ML-DFT-r2SCAN gives rhombohedral Be3Cd4In2Se6O4 [#148] a r2SCAN high-frequency relative permittivity of 5.85. ML-DFT-HSE06 gives tetragonal Mg3B7O13S [#120] an ε∞ of 2.90.